A fitted model's guesses for real and hypothetical materials (not first-principles results):

1. triclinic Ba2MgN3 (P-1): ML-r2SCAN meta-GGA effective hole mass 2.14 mₑ
2. Mg3AgCa3 (C2/m), (11-1) surface: ML-r2SCAN meta-GGA specific surface energy 0.63 J/m²
3. largely disordered Tc3Zr on amorphous ZrO2 with 4.5 O/nm² between them: ML-r2SCAN meta-GGA (remark: a learned potential made the glass) W_sep (unrelaxed) 3.88 J/m²
4. cubic germanium(IV) bromide (P-43m), (100) slab: ML-r2SCAN+rVV10 specific surface energy 0.08 J/m²
5. hexagonal Zr3SnC2 (P6_3/mmc), (0001) slab: ML-r2SCAN meta-GGA E_vac − EF 4.67 eV
6. BaCaRhO4 (I4mm): ML-HSE06 hybrid DFT estimated E_gap 0.00 eV
7. Au(111)/ML HfS2: ML-r2SCAN+rVV10 Wad (unrelaxed) 0.53 J/m²
8. orthorhombic LaSc2SbTe6 (Cmc2_1), Te(i) center, defect formation energy minimized over growth conditions: ML-r2SCAN+rVV10 with HSE06 band edges (remark: further charges may be stable) ΔHf (EF = E_VBM + Eg/2) 1.35 eV
9. triclinic Fr5Al6InAg6Te7S9 (P-1), (111) slab: ML-r2SCAN meta-GGA specific surface energy 0.22 J/m²
10. Na2Te(111) [Fm-3m] on a Sb2Se3(100) [Pnma] substrate: ML-r2SCAN+rVV10 (remark: this method failed a lab check) ideal work of separation 0.23 J/m²
11. tetragonal BaScZr3Os2SnS (P4/nmm): ML-r2SCAN meta-GGA estimated E_gap 0.00 eV
12. InYO3 (Pnma): ML-HSE06 hybrid DFT optical permittivity ε_opt 4.03